Task: estimate the ML-r2SCAN result for the titanium ruthenium oxide TiRu2O6 (P42/mnm).
Answer: total (electronic + ionic) dielectric constant 45.7

Q: What does ML-r²SCAN and r²SCAN+rVV10 give for CdZnMn4Mg4Te10 (P-1)?
A: The total (electronic + ionic) dielectric constant is 9.5.

Q: What does ML-r2SCAN give for intermetallic Co15Ni2Ga (Fm-3m)?
A: The formation energy is 0.01 eV/atom.

Q: What does ML-r²SCAN+rVV10 with HSE06 band edges give for cobalt substituting for scandium (CoSc) in Sc2CF2 (P-3m1) (remark: further charges may be stable)?
A: The transition level ε(0/-) measured from the VBM is 0.96 eV.

Task: estimate the ML-r²SCAN+rVV10 result for boyleite (ZnSO4·4H2O).
Answer: m_e* 0.51 m0

Task: estimate the ML-r²SCAN+rVV10 result for Zn3AsIBr2(111) surface (Pm).
Answer: ionization energy 5.91 eV

Task: estimate the ML-r²SCAN+U result for DyMnO3 (Pnma).
Answer: m_e* 1.43 m0

Q: What does an ML model of a dielectric-dependent hybrid + SOC give for the interface of Sr0.5Pb0.5SnO3 with BaSnO3 on KTaO3(001) (remark: this method failed a lab check)?
A: The CBO (BaSnO3 − Sr0.5Pb0.5SnO3) is -0.88 eV.

Q: What does ML-r²SCAN+rVV10 give for amorphous B60In29Si11 oxide (remark: a learned potential made the glass)?
A: The ΔE_form is -2.36 eV/atom.

Q: What does an ML model of the study of adsorption in HSE06 (starting from r²SCAN+rVV10's structures) give for a (010)-oriented surface of iron aluminum nitride FeAlN2 (Pmc21)?
A: The HSE06 adsorption energy of CO is -0.96 eV.

Q: What does ML-r²SCAN on a learned potential's paths give for silicon vacancy hopping in Ti4SbSi7 (I212121) (path: the easiest)?
A: The migration energy ΔE_m is 0.47 eV.

Task: estimate the ML-r²SCAN+rVV10 result for Al(111) in contact with SiO2(001) (α-cristobalite type) (remark: this method failed a lab check).
Answer: work of separation W_sep 1.60 J m⁻²